{"compound": "ZrS2", "space_group": "R-3m", "system": "interstitial Li, in the growth that favours it most", "method": "ML-r2SCAN+rVV10 with HSE06 band edges", "remark": "further charges may be stable", "energy of defect formation with the Fermi level at the gap centre [eV]": -0.70}
{"compound": "RbTaN2", "space_group": "Pna21", "system": "interstitial H", "method": "an ML model of the study of a defect (r2SCAN, against HSE06's band edges)", "remark": "further charges may be stable", "defect formation energy E_f (E_F at midgap, most favorable chemical potentials) [eV]": 0.85}
{"compound": "cubic nitrogen(III) fluoride (NF3)", "space_group": "Fd-3", "system": "nitrogen vacancy defect (Vac_N), growth conditions giving the lowest defect formation energy", "method": "ML-r2SCAN+rVV10 with HSE06 band edges", "remark": "further charges may be stable", "energy of defect formation with the Fermi level at the gap centre [eV]": 1.68}
{"compound": "Cu2ZnSnS4", "space_group": "I-42m", "system": "Nb on Cu's site", "method": "an ML model of the study of a defect (r2SCAN, against HSE06's band edges)", "remark": "further charges may be stable", "defect formation energy E_f (E_F at midgap, most favorable chemical potentials) [eV]": 3.26}
{"compound": "monoclinic Bi3LaO4Br4", "space_group": "C2/m", "system": "native oxygen interstitial (O_i), growth conditions giving the lowest defect formation energy", "method": "ML-r2SCAN with HSE06 band edges", "remark": "further charges may be stable", "energy of defect formation with the Fermi level at the gap centre [eV]": 1.84}
{"compound": "MoO3", "space_group": "Ama2", "system": "Mo on O's site, in the growth that favours it most", "method": "ML-r2SCAN with HSE06 band edges", "remark": "further charges may be stable", "energy of defect formation with the Fermi level at the gap centre [eV]": 1.15}
{"compound": "rhombohedral LaSrAsSe", "space_group": "R3m", "system": "nitrogen incorporated on the selenium sublattice (N_Se), growth conditions giving the lowest defect formation energy", "method": "ML-r2SCAN+rVV10 with HSE06 band edges", "remark": "further charges may be stable", "energy of defect formation with the Fermi level at the gap centre [eV]": 1.07}
{"compound": "rhombohedral YFrSe2", "space_group": "R-3m", "system": "antimony incorporated on the selenium sublattice (Sb_Se)", "method": "an ML model of the study of a defect (r2SCAN+rVV10, against HSE06's band edges)", "remark": "further charges may be stable", "defect formation energy E_f (E_F at midgap, most favorable chemical potentials) [eV]": 1.28}
{"compound": "triclinic bismuth niobate", "system": "titanium incorporated on the niobium sublattice (Ti_Nb), growth conditions giving the lowest defect formation energy", "method": "ML-r2SCAN with HSE06 band edges", "remark": "further charges may be stable", "energy of defect formation with the Fermi level at the gap centre [eV]": -0.46}
{"compound": "monoclinic RhSbP", "space_group": "P21/c", "system": "cobalt incorporated on the phosphorus sublattice (Co_P), growth conditions giving the lowest defect formation energy", "method": "ML-r2SCAN with HSE06 band edges", "remark": "further charges may be stable", "energy of defect formation with the Fermi level at the gap centre [eV]": 2.12}
{"compound": "columbite magnesium niobate", "system": "native magnesium interstitial (Mg_i), growth conditions giving the lowest defect formation energy", "method": "ML-r2SCAN with HSE06 band edges", "remark": "further charges may be stable", "energy of defect formation with the Fermi level at the gap centre [eV]": -0.82}
{"compound": "hexagonal gallium(II) selenide (GaSe)", "space_group": "P63/mmc", "system": "nitrogen incorporated on the selenium sublattice (N_Se), growth conditions giving the lowest defect formation energy", "method": "ML-r2SCAN+rVV10 with HSE06 band edges", "remark": "further charges may be stable", "energy of defect formation with the Fermi level at the gap centre [eV]": 1.47}